Crystal	Method	E_c − E_F at the interface [eV]
Cu3Au(111)/Li3PO4(110) interface	ML-r2SCAN+rVV10 with HSE06 band edges	4.86